Neural-network predictions for possibly hypothetical materials:

We ran ML-r²SCAN on Ho2NiSi3 (P6/mmm) and found that its formation energy is -0.91 eV/atom.